Neural-network predictions for possibly hypothetical materials (not first-principles results):

ML-r²SCAN+rVV10 with HSE06 band edges predicts that Mg on Zn's site in ZnAlSbTe (space group R3m) (in the growth that favours it most) (remark: further charges may be stable) has a midgap formation energy of 0.33 eV. ML-r²SCAN+rVV10 predicts that the (111) surface of AlTaO4 (space group Pnc2) has an IP of 7.51 eV. ML-r²SCAN gives Rb<sub>2</sub>IrF<sub>6</sub> (space group F-43m, #216) a bulk elastic modulus of 24.7 GPa. ML-GGA-PBEsol gives NiMgAl<sub>2</sub> (space group Cmc2<sub>1</sub>, #36) a ρ(300 K) of 11.5 μΩ·cm. ML-r²SCAN with HSE06 band edges predicts that In incorporated on the Ge sublattice in trigonal K<sub>2</sub>GeF<sub>6</sub> (in the growth environment that most promotes this defect) (remark: further charges may be stable) has a midgap formation energy of -0.14 eV. ML-r²SCAN+rVV10 gives R-3m Sb(0001) grown on Pm-3m HoTl(100) (remark: this method failed a lab check) an ideal work of separation of 2.24 J/m². ML-r²SCAN predicts that a solid solution of fluorine in copper at a temperature of 700 K has a segregation free energy at grain boundaries (ΔF<sub>seg</sub>) of -0.92 eV. ML-r²SCAN predicts that the Mo<sub>2</sub>B/c-BN(001) metal-semiconductor junction has an interfacial energy per unit area (γ<sub>int</sub>) of 4.37 J/m². ML-r²SCAN predicts that CuInAl4Se8 (space group C2) has a ΔH<sub>f</sub> of -0.88 eV/atom. ML-r²SCAN+U gives BaCrH5 (space group P212121) (at 300 K) a monoisotopic lattice thermal conductivity of 3.7 W/(m K). ML-r²SCAN+rVV10 predicts that Al3Sc(111) on HfGeO4(112) (scheelite structure) (remark: this method failed a lab check) has an ideal work of separation of 2.10 J/m². ML-HSE gives Zr<sub>3</sub>Sc<sub>4</sub>SnTe<sub>11</sub> (space group P-3c1, #165) a predicted band-gap energy of 0.00 eV. ML-r²SCAN gives BaPtGa3 (space group Pc) a ρ(300 K) of 51 μΩ·cm. ML-r²SCAN+rVV10 gives S<sub>0.57</sub>Ge<sub>0.28</sub>Se<sub>0.15</sub> glass (remark: a learned potential made the glass) a material density of 2.87 g/cm³. ML-r²SCAN+rVV10 with HSE06 band edges predicts that a Pnma Ba<sub>3</sub>GeO(010)/R-3m RbPrSe<sub>2</sub>(0001) stack, coincidence cell 3 (remark: 4f levels left out) has a valence band offset of Ba<sub>3</sub>GeO with respect to RbPrSe<sub>2</sub> of 2.02 eV. ML-r²SCAN gives Nb5Fe4GeMo4Au2 (space group P4mm) an elastic shear modulus of 70 GPa. ML-r²SCAN with HSE06's shift gives Mg<sub>0.65</sub>Ti<sub>0.19</sub>Zr<sub>0.16</sub>O<sub>x</sub> glass (remark: a learned potential made the glass; this method failed a lab check) a predicted Tauc optical gap of 4.57 eV. ML-HSE predicts that K<sub>2</sub>Co<sub>2</sub>PdO<sub>6</sub> (space group C2/m, #12) has a predicted band-gap energy of 3.41 eV. ML-r²SCAN+rVV10 gives one arsenic and one aluminum atom with their lattice sites swapped in ordered AlAs<sub>0.5</sub>P<sub>0.5</sub> (space group P1, #1) (charge: 0) a close anti-site pair energy of 3.24 eV. ML-r²SCAN+rVV10 predicts that the (100) surface of ZnSnSe3 (space group P2221) has an IP of 5.95 eV. ML-r²SCAN+rVV10 predicts that ScPaSe<sub>4</sub> (space group P4/mmm, #123) has a ΔH<sub>f</sub> of -1.64 eV/atom. ML-r²SCAN with HSE06's shift predicts that Al<sub>0.44</sub>Zr<sub>0.3</sub>Bi<sub>0.26</sub>O<sub>x</sub> glass (remark: a learned potential made the glass; this method failed a lab check) has a predicted Tauc optical gap of 4.06 eV. ML-r²SCAN with HSE06 band edges gives H vacancy in K2LiIrH6 (space group P-3m1) (remark: further charges may be stable) an E(+/0) - E<sub>VBM</sub> of 2.76 eV. ML-r²SCAN gives ZnFeON (space group Pca21) (temperature: 300) a κ<sub>L</sub> (avg., isotopically pure, 300 K, r2SCAN-BTE) of 26.5 W/(m K). ML-r²SCANh gives Ta2InCu4NiS8 (space group Immm) (remark: without LO-TO splitting) a highest phonon wavenumber at q = 0 (without LO–TO splitting) of 416 cm⁻¹. ML-r²SCAN predicts that the (001) surface of Sr2YO3Cl (space group P4/nmm) has an IP of 6.33 eV. ML-r²SCAN+rVV10 predicts that Cs<sub>5</sub>HfTlZn<sub>2</sub>Cl<sub>14</sub> (space group Cc, #9) has a predicted band-gap energy of 4.04 eV. ML-r²SCAN+rVV10 with HSE06 band edges predicts that the Fm-3m ThGe(100)/P-6m2 InSe(0001) interface (remark: this method failed a lab check) has an n-type Schottky barrier of -0.15 eV. ML-r²SCAN+rVV10 predicts that BaIn<sub>4</sub>Te<sub>7</sub> (space group Pmn2<sub>1</sub>, #31) has a predicted band-gap energy of 1.26 eV. ML-r²SCAN gives the (001) surface of BaLa4ZnCu2Se3S6 (space group P21/c) (from the bulk band edges) an IP of 4.75 eV. ML-r²SCAN predicts that crystalline AuZrC2 on amorphous Al2O3 with 4.5 O/nm² between them (remark: a learned potential made the glass) has an unrelaxed work of adhesion of 2.43 J/m². ML-r²SCAN gives crystalline Be deposited on HfSiO<sub>4</sub> (remark: a learned potential made the glass; this method failed a lab check) a WF_eff of 4.34 eV.